Machine-learning estimates, not calculations

Formula & Functional & Remark & Result \\
\hline
CoSn(10$\bar{1}$0) (P6/mmm)/4H SiC(11$\bar{2}$0) interface & estimated r²SCAN+rVV10 & this method failed a lab check: work of separation & work of separation (WoS) 2.69 J/m2 \\
Pd$_{3}$S(001) (Cmcm)/TaNi$_{3}$(010) (Pmmn) interface & estimated r²SCAN+rVV10 & - & work of separation (WoS) 4.47 J/m2 \\
Rh(111) bonded to MgGa$_{2}$O$_{4}$(001) & estimated r²SCAN+rVV10 & this method failed a lab check: a work of adhesion's change between two substrates & interfacial cleavage energy 1.18 J/m2 \\
RbErO$_{2}$(10$\bar{1}$4) (R$\bar{3}$m)/Ba$_{2}$TiO$_{4}$(10$\bar{1}$) (P2$_{1}$/c) interface & estimated r²SCAN+rVV10 & - & work of separation (WoS) 0.95 J/m2 \\
WS$_{2}$(0001) (P6$_{3}$/mmc)/Ge$_{2}$As$_{2}$Te$_{5}$(0001) (P$\bar{3}$m1) interface & estimated r²SCAN+rVV10 & - & work of separation (WoS) 0.29 J/m2 \\
Pa(110) (I4/mmm)/IrSi(010) (Pnma) interface & estimated r²SCAN+rVV10 & - & work of separation (WoS) 4.87 J/m2 \\
Fd-3m YRh2(110) on I-42d CuGaS2(110) & estimated r²SCAN+rVV10 & this method failed a lab check: work of separation & work of separation (WoS) 2.1 J/m2 \\
MnPt(110) (P4/mmm)/GaSb(110) (F$\bar{4}$3m) interface & estimated r²SCAN+rVV10 & this method failed a lab check: work of separation & work of separation (WoS) 2.02 J/m2 \\